tetragonal MnF2(100)/cubic LaB6(111) stack, coincidence cell 2 by ML-r2SCAN+rVV10 (remark: this method failed a lab check) => work of separation 1.0 J/m²
orthorhombic Ag2O3(010)/cubic GaN(110) stack by ML-r2SCAN+rVV10 (remark: this method failed a lab check) => work of separation 2.9 J/m²
hexagonal BaAg5(11-21)/cubic Si(100) stack by ML-r2SCAN+rVV10 (remark: this method failed a lab check) => work of separation 1.9 J/m²
P63/mmc Zr3Al3C5(0001) on C2/m Lu2Si2O7(110) by ML-r2SCAN+rVV10 (remark: this method failed a lab check) => work of separation 1.5 J/m²
orthorhombic CaSnO3(001)/cubic InSb(100) stack by ML-r2SCAN+rVV10 (remark: this method failed a lab check) => work of separation 0.9 J/m²
monoclinic TlAsS2(001)/cubic YSe(100) stack by ML-r2SCAN+rVV10 (remark: this method failed a lab check) => work of separation 1.2 J/m²
P4/nmm AcOCl(001) on C2 BaTi2O5(10-1) by ML-r2SCAN+rVV10 (remark: this method failed a lab check) => work of separation 0.8 J/m²
cubic RbF(100)/orthorhombic CrB(111) stack, coincidence cell 3 by ML-r2SCAN+rVV10 (remark: this method failed a lab check) => work of separation 0.4 J/m²
cubic Cu(100)/tetragonal Cu2CdSiTe4(001) stack by ML-r2SCAN+rVV10 (remark: this method failed a lab check) => work of separation 1.4 J/m²
Fm-3m Pt(111) on Pnma HfSi(001), fit 4 by ML-r2SCAN+rVV10 (remark: this method failed a lab check) => work of separation 4.8 J/m²
rhombohedral Al6Ge5(10-11)/cubic ThO2(111) stack by ML-r2SCAN+rVV10 (remark: this method failed a lab check) => work of separation 1.2 J/m²
cubic NaF(100)/tetragonal BaSrTi2O6(100) [perovskite (110)] stack by ML-r2SCAN+rVV10 (remark: this method failed a lab check) => work of separation 0.5 J/m²
Fd-3m Mg2GeO4(111) on Pnma LaGaO3(100) by ML-r2SCAN+rVV10 (remark: this method failed a lab check) => work of separation 3.1 J/m²
cubic NiSi2(111)/hexagonal InN(10-10) stack by ML-r2SCAN+rVV10 (remark: this method failed a lab check) => work of separation 2.3 J/m²
monoclinic ScAl3N4(010) [wurtzite (11-20)]/orthorhombic BaCu2Se2(001) stack by ML-r2SCAN+rVV10 (remark: this method failed a lab check) => work of separation 1.4 J/m²
rhombohedral Bi2Se3(0001)/hexagonal CaP(10-10) stack by ML-r2SCAN+rVV10 (remark: this method failed a lab check) => work of separation 0.9 J/m²